Properties predicted by machine learning for materials that may not exist (not calculations)

## NaCa2LaTi3F20(100) slab (#139)
ML-r²SCAN results
ionization potential (IP): 9.58 eV

## amorphous Sn2Ta2O9 on monolayer MoTe2
ML-r²SCAN with hybrid band edges results
remark: a learned potential made the glass; this method failed a lab check
electron barrier height: -0.11 eV

## NbGa (P213), (100) surface
ML-r²SCAN results
work function: 4.10 eV

## Fe13Hg3 (#221)
ML-r²SCAN results
heat of formation: 0.17 eV per atom

## FeTi15O32 (#119)
ML-r²SCAN+U results
incompressibility: 194 GPa

## Ba3SrPu4Re4B2 (I4/mmm)
ML-r²SCAN results
predicted band-gap energy: 0.00 eV

## P42/mbc SeO2(100) on Cmcm Ca3VN3(010)
ML-r²SCAN+rVV10 results
remark: this method failed a lab check
ideal work of separation: 1.41 J m⁻²

## ZrU2O9 (#129)
ML-r²SCAN results
high-frequency dielectric constant ε∞ (r2SCAN): 4.40

## NiBi3 (Im-3), (310) surface
ML-r²SCAN+rVV10 results
surface formation energy: 0.64 J m⁻²

## Si(111)–Lu interface
ML-r²SCAN with HSE06 band edges results
remark: this method failed a lab check
φBn: 0.20 eV

## Zr2CuSb5Pt4W2 (Imma), (011) surface
ML-RPBE results
H adsorption energy (RPBE): -0.43 eV

## Rb2ZrSe8 (#146)
ML-r²SCAN+rVV10 results
heat of formation: -0.88 eV per atom

## LuS(100) (Fm-3m) on BaNiO3(10-10) (P63/mmc)
ML-r²SCAN+rVV10 with HSE06 band edges results
remark: this method failed a lab check
φBn: 0.59 eV

## CoCu3Si8P12 (P1), (001) surface
ML-r²SCAN results
surface formation energy: 1.01 J m⁻²

## CdZnTe2(001)–PdSb interface
ML-r²SCAN with HSE06 band edges results
remark: this method failed a lab check
φBn: 0.80 eV

## crystalline Ta3V in contact with a-ZrO2, interfacial oxygen 7 nm⁻²
ML-r²SCAN results
remark: a learned potential made the glass
rigid work of separation: 2.83 J m⁻²

## TbBiO2Cl2 (#129)
ML-r²SCAN+rVV10 results
incompressibility: 76 GPa

## Sc3CdGe3Pt3 (#38), one germanium and one platinum atom with their lattice sites swapped, charge: 0
ML-r²SCAN results
antisite pair formation energy (nearby sites): 0.94 eV

## TbAs (#194)
ML-G0W0 with spin-orbit coupling results
remark: 4f levels left out
predicted band-gap energy: 0.38 eV

## H-terminated diamond(110)–CaSi interface
ML-r²SCAN results
interface energy: -0.19 J m⁻²

## CaMgSc2Hg2S9 (#71), carriers: both
ML-HSE06 with spin-orbit coupling where it matters, averaged at 300 K, over all directions results
average hole effective mass (HSE06): 0.92 m₀

## amorphous S73Mg27 oxynitride with 13% N
an ML model of a learned potential results
dens.: 2.99 g cm⁻³

## β-Al0.25In0.25Ga1.5O3–β-Al1.25In0.5Ga0.25O3 heterointerface on β-Al1.5Ga0.5O3(010)
an ML model of a dielectric-dependent hybrid+SOC results
remark: this method failed a lab check
band offset VBM(first layer) − VBM(second layer): 0.15 eV

## amorphous As17S20Si12Te47Se4
an ML model of a learned potential results
dens.: 4.32 g cm⁻³